Formula & Symmetry & Theory & ε(0) \\
\hline
MoTeBr & No. 216 & ML-DFT (r2SCAN) & 10.7 \\
PrInO3 & P63cm & ML-DFT (r2SCAN) & 13.1 \\
FeAuF5 & No. 2 & ML-r2SCAN and HSE06 & 6.7 \\
Tl4Ge8S3 & No. 166 & ML-HSE06+D3 & 27.0 \\
NaEuTiO4 & No. 129 & ML-DFT (r2SCAN) & 25.1 \\
Ca2Cu(BO3)2 & No. 12 & ML-r2SCAN and HSE06 & 9.9 \\
RaRuO3 & No. 8 & ML-PBEsol+U & 25.6 \\
SiTeS & No. 48 & ML-r2SCAN and HSE06 & 6.39 \\
Cs9YHf3Bi2Se15 & No. 61 & ML-r2SCAN+rVV10 & 11.4 \\
Na4PbGe2Se6 & C2 & ML-r2SCAN and r2SCAN+rVV10 & 14.4 \\
Ba7MnSc6F34 & No. 12 & ML-r2SCAN+U and HSE06 & 10.8 \\
K2NaGaP2 & Ibam & ML-r2SCAN and r2SCAN+rVV10 & 10.5 \\
In2HfI6 & No. 14 & ML-r2SCAN and r2SCAN+rVV10 & 16.7 \\
strontium monoaluminate (SrAl2O4) & No. 132 & ML-r2SCAN and HSE06 & 9.2 \\
δ-ATH & - & ML-DFT (r2SCAN) & 6.9 \\
Cs4Cu6O5 & No. 176 & ML-r2SCAN and HSE06 & 6.7 \\
Mg6HfO8 & No. 225 & ML-DFT (r2SCAN) & 11.2 \\
gallium orthoniobate (GaNbO4) & No. 12 & ML-DFT (r2SCAN) & 15.7 \\
CaMg3Ge2Se4SO3 & No. 40 & ML-r2SCAN and r2SCAN+rVV10 & 9.8 \\
BeGa2SiN4 & No. 82 & ML-DFT (r2SCAN) & 9.2 \\
La2BiCuS5 & No. 62 & ML-DFT (r2SCAN) & 28.7 \\
Rb2KAlP2 & No. 72 & ML-DFT (r2SCAN) & 10.8 \\
Ni(ClO3)(OH) & No. 2 & ML-r2SCAN+rVV10 and HSE06 & 5.11 \\
(H3O)CdBr3 & Pnma & ML-r2SCAN and r2SCAN+rVV10 & 7.1 \\
K7Gd7Si2WO21 & No. 16 & ML-hybrid DFT (HSE06) & 14.8 \\
RbCa4P3 & No. 123 & ML-HSEsol & 12.7 \\
arsenious oxide (As2O3) & No. 14 & ML-r2SCAN and r2SCAN+rVV10 & 7.2 \\
K3CeNbB4O12 & No. 2 & ML-DFT (r2SCAN) & 10.6 \\
CaZrSi2O7 & No. 5 & ML-DFT (r2SCAN) & 11.6 \\
Th2Be3AlN7 & No. 2 & ML-DFT (r2SCAN) & 22.2 \\
Ba3BiSb & No. 14 & ML-r2SCANh & 18.7 \\
KNaTiO3 & C2/c & ML-hybrid DFT (HSE06) & 10.3 \\